Neural-network predictions.

With ML-RPBE, we obtain for the (111) surface of Cu7Ag (space group Pmmm) a N adsorption energy (RPBE) of 1.25 eV.